All results below come from a machine-learned surrogate that estimates what the named method would give; none is a calculation or measurement. Some random noise has been added.

With surrogate DFT-r2SCAN, the segregation energy (negative when the best interface site is more stable than a site inside the semiconductor) for the Yb₃Ge₅ (AlB2 type with ordered vacancies)/Ge(111) heterointerface hosting the Co interstitial (remark: an idealized interface) is -1.9 eV.
The E<sub>b</sub> for neutral pair from neutral constituents (positive if bound) for the complex formed by an interstitial Ru atom and a substitutional Re impurity in diamond cubic Si (Fd-3m), according to surrogate DFT-HSE06, is 2.2 eV.
Next is the Au(001)/rutile-type ZnF₂(110) interface after the addition of Zr at 10.7 atoms per nm² (remark: this method failed a lab check: a work of adhesion's change between two substrates), where surrogate r2SCAN+rVV10 puts the relaxed separation work (lower of the values for leaving the impurity on the film or on the substrate) at 2.4 J m-2.
For a system consisting of Sn(100) on rhombohedral MoB2-type MoB₂(10-14) with 1.4e15 atoms/cm² of Mg between them (remark: not checked against measurements), the surrogate DFT-r2SCAN relaxed work of adhesion is about 1.4 J m-2.
Our surrogate DFT-HSE06 estimate of the trapping energy (energy released when the neutral cluster binds one more neutral interstitial) for the Ru_i defect attached to a vacant site bordered by one Ga in substitutional positions in diamond cubic silicon (Fd-3m, no. 227) is about 3.9 eV.
The attachment energy (one extra neutral interstitial joining a neutral cluster, positive if bound) that surrogate DFT-HSE06 assigns to the vacancy-centred C3V cluster in elemental silicon-I with a single Nb interstitial attached is 4.6 eV.
Note on the Sb_C-Te_C complex in 3C-silicon carbide (No. 216): binding energy (positive if they attract) (between neutral defects) with surrogate DFT-HSE06 is about 0.3 eV.
System: the Hf₅Si₃/Si(111) heterointerface hosting an interstitial Nb atom (remark: an idealized interface); functional: surrogate DFT-r2SCAN; dopant segregation energy: about -2.7 eV.
Question: For a single Be atom replacing Si placed at the VN (rock salt)-on-Si(001) interface (remark: an idealized interface), what is the dopant segregation energy (positive if the dopant prefers the semiconductor interior to every interface site) in surrogate DFT-r2SCAN? Answer: -2.2 eV.
The surrogate DFT-HSE06 functional places the E_b (positive means attraction) for neutral defects for Cr on Si's site next to Mg on Ge's site in zinc-blende SiGe (F-43m, an ordered alloy) at 1.0 eV.
Q: What is the surrogate DFT-HSE06 E_bind (energy released on pairing) for neutral pair from neutral constituents for the H–Hf complex (H_O–Hf_i) in rutile GeO2? A: about 1.00 eV.
Density functional theory with surrogate DFT-r2SCAN puts the dopant segregation energy (positive if the dopant prefers the semiconductor interior to every interface site) for the Ge_Si substitutional defect where IrO₂ (rutile type) meets Si(110) (remark: an idealized interface) at about 0.2 eV.
Modelling an interstitial Zr atom at the plane of contact between VGe₂ and Si(001) (remark: an idealized interface) with surrogate DFT-r2SCAN, one finds that the dopant segregation energy (best interface site relative to the semiconductor interior, negative if the interface is preferred) is -2.0 eV.
In surrogate DFT-HSE06, the binding energy of the complex (neutral pair from neutral constituents, energy released on pairing) associated with the Re–Li complex (Re_Si–Li_i) in elemental silicon-I is 1.4 eV.
The surrogate DFT-r2SCAN result for the work of adhesion (energy per area to part the interface into relaxed surfaces, leaving the impurity where the energy is lower) of a layer of Cu(111) on a substrate of rock salt-type ZrC(001) with Cr at 9.0 atoms per nm² sandwiched between them (remark: not checked against measurements) is about 2.9 J m-2.
In the case of the interface between Ag(111) and SiO₂(101) (α-cristobalite type) containing Cl at a dose of 2.4e14 cm^-2 (remark: not checked against measurements), the work of separation after relaxation from surrogate DFT-r2SCAN is 0.2 J m-2.
For the segregation energy (minimum dopant energy over interface sites minus its energy within the semiconductor) of an interface between LaZn₄ (relaxed from COD 2018489) and Si(001) containing the Se_Si substitutional defect (remark: an idealized interface), surrogate DFT-r2SCAN yields -3.5 eV.
